Estimated by a model fitted to DFT

At the ML-r²SCAN+rVV10 level, cubic MgPd(110) deposited on hexagonal Ru2B3(10-10) shows a work of interfacial separation of 3.19 J m-2.